Output of a DFT surrogate.

## Co2Sn3GeF12 in Cm, no. 8
ML-DFT-HSE06 results
predicted lowest direct bandgap: 4.4 eV